Estimates, from a fitted model

# ML-estimated bulk modulus [gigapascals]; ML-estimated modulus of rigidity [GPa]
Bi1.99Cr0.01S3 is 36.6 20.2
Nb7Rh8 is 235 82
CaGaO3 is 141 68
SrY2ZnO5 is 132 70
BeO5 [No. 63] is 16.2 14.3
CaO2 is 109 56
FeBrO is 32.6 18.7
PbAlO3 [No. 221] is 182 96
Ba1.86Ca0.14YCu3O6.85 is 111 63
Hf0.94Si2Rh0.06 is 144 100
CdAu2O4 is 135 46.6
CeIn2Au2 is 85 27.9
K4SrSb2 is 16.9 8.6
MnFeAlCr is 148 98
TiV2SiO9 is 55 40.7
Li3InF6 is 52 29.9